formula  method  interfacial energy [J/m²]
film of ScPd on GaSb (110)  ML-r2SCAN meta-GGA  0.13
film of TiIr on AlN (000-1)  ML-r2SCAN meta-GGA  1.96
film of Rh3Se8 on AlGaAs2 (001)  ML-r2SCAN meta-GGA  0.49
Ti5Ge3 on Si(001), with segregated S  ML-r2SCAN meta-GGA  0.38
film of Sc5Si3 on GaSb (001)  ML-r2SCAN meta-GGA  0.07
film of HfSi on ZnTe (110)  ML-r2SCAN meta-GGA  1.03
PdSi on O-terminated diamond(001)  ML-r2SCAN meta-GGA  -1.92
film of Au on AlGaSb2 (110)  ML-r2SCAN meta-GGA  0.10
film of Mg2Au on CdZnTe2 (001)  ML-r2SCAN meta-GGA  0.12
film of TaNi2Ga on 6H-SiC (0001)  ML-r2SCAN meta-GGA  1.69
film of Zr2Ag on Si (110)  ML-r2SCAN meta-GGA  -0.94
VGe2 on InAlP2(001)  ML-r2SCAN meta-GGA  1.00
ScRh on GaN(10-10)  ML-r2SCAN meta-GGA  0.38
Ir2Si on ZnTe(001)  ML-r2SCAN meta-GGA  1.24
film of Pd2Si on InGaP2 (110)  ML-r2SCAN meta-GGA  0.89
NiP3 on diamond(111)  ML-r2SCAN meta-GGA  3.17
MgRh on ZnSe(110)  ML-r2SCAN meta-GGA  0.17
film of HfN on Si (111)  ML-r2SCAN meta-GGA  1.25
film of WB on Si (001), with Mo segregation  ML-r2SCAN meta-GGA  1.59
film of YIn on InP (001)  ML-r2SCAN meta-GGA  -0.90
film of Lu on O-terminated diamond (001)  ML-r2SCAN meta-GGA  -7.10
film of Gd3Si5 on CdTe (001)  ML-r2SCAN meta-GGA  -0.06
film of La5Si3 on AlGaAs2 (110)  ML-r2SCAN meta-GGA  -1.12
film of PdCu3 on diamond (001)  ML-r2SCAN meta-GGA  4.30